Estimates, from a fitted model

# ML-estimated formation enthalpy [eV/atom]; ML-estimated elastic modulus [GPa]
CCa4O6: -3.00 102
YIO: -3.02 57
BaCl₂O₆: -0.89 28.4
NiSb₂Se₂I₄: -0.29 25.1
Br₂Pt: -0.32 22.6
tetragonal Yb₃Si₂ (space group P4/mbm): -0.72 84
K₃AuO₂: -1.21 33.7
LuV2: 0.00 73